Formula  Symmetry  System  Functional  Remark  Result
Al2HfO6Sr  C2/c  -  ML-r²SCAN  -  CBM effective mass 0.50 m₀
CsCl(110)/Ta2Se3(10-1) stack  -  -  ML-r2SCAN+rVV10  this method failed a lab check  W_sep 0.30 J/m²
BaSe3  P-421m  (001) surface  ML-r2SCAN+rVV10  -  E_surf 0.54 J/m²
Mg8O12RaSr3  C2/m  -  ML-r²SCAN  without LO-TO splitting  maximum zone-center phonon frequency (no LO-TO splitting) 679 cm⁻¹
CsPRb2  P6_3/mmc  -  ML-r2SCAN+rVV10  -  hole effective mass 2.11 m₀
1L-PtTe2 on an Os(0001) electrode  -  -  ML-r2SCAN+rVV10  -  unrelaxed W_sep 1.83 J/m²
Rh(111)/Ta-terminated TaB2(0001) interface  -  -  ML-r2SCAN+rVV10  this method failed a lab check  W_sep 6.32 J/m²
Sn3Zn gate on a-ZrO2, interfacial oxygen 7 nm⁻²  -  -  ML-r²SCAN  a learned potential made the glass; this method failed a lab check  metal gate effective work function 4.63 eV